Estimated by a model fitted to DFT

## C [Fd-3m], one O atom in an interstitial position immediately neighbouring substitutional P on the C site
estimated HSE06 results
remark: shallow levels aren't counted
transition level for +1/-1 relative to the VBM: 2.57 eV

## alpha-Al2O3 [R-3c], substitutional Fe on the Al sublattice next to an Al vacancy
ML-estimated HSE06 results
remark: shallow levels aren't counted
thermodynamic 0/-1 level above the valence band: 1.28 eV

## wurtzite GaN [P63mc], nearest-neighbor pair of O at a N site and substitutional Ba on the Ga sublattice
ML-predicted HSE06 results
remark: shallow levels aren't counted
transition level for +2/+1 relative to the VBM: 0.09 eV

## Hf0.5Zr0.5O2 in hafnia's polar orthorhombic form, with Hf and Zr in alternate (001) planes, complex of B on the Zr site and Ta on the Hf site
ML-predicted HSE06 results
remark: shallow levels aren't counted
E(+1/0) − E_VBM: 0.94 eV

## 4H-SiC, arsenic at a carbon site beside silver in place of one carbon atom
estimated HSE06 results
remark: shallow levels aren't counted
position of the +1/0 level above the VBM: 1.09 eV

## monoclinic HfO2 [P21/c], nearest-neighbor pair of an extra, interstitial F atom and an extra, interstitial Cu atom
surrogate HSE06 results
remark: shallow levels aren't counted
transition level above valence band (+1/0): 2.62 eV

## cubic Y2O3, substitutional nitrogen on the oxygen sublattice beside iodine in place of one oxygen atom
ML-HSE06 results
remark: shallow levels aren't counted
transition level above valence band (+2/+1): 1.9 eV

## 2H-MoS2, nearest-neighbor pair of a missing Mo atom and Mo substituting for S
surrogate HSE06 results
remark: shallow levels aren't counted
transition level above valence band (0/-1): 0.73 eV

## monoclinic ZrO2 [P21/c], N_O-V_Zr pair
estimated HSE06 results
remark: shallow levels aren't counted
+1/0 ionization level above the VBM: 2.49 eV

## tetragonal SrTiO3, nearest-neighbor pair of scandium on the titanium site and magnesium in place of one titanium atom
ML-predicted HSE06 results
remark: shallow levels aren't counted
transition level for -1/-3 relative to the VBM: 0.85 eV

## β-Si3N4, Sn-on-Si substitution immediately neighbouring Te occupying one N site
surrogate HSE06 results
remark: shallow levels aren't counted
ε(+1/-1) above the valence band maximum: 3.19 eV

## AlAs, complex of nitrogen at an interstitial site and vanadium at an interstitial site
ML-predicted HSE06 hybrid DFT results
remark: shallow levels aren't counted
transition level ε(2+/1+) measured from the VBM: 0.22 eV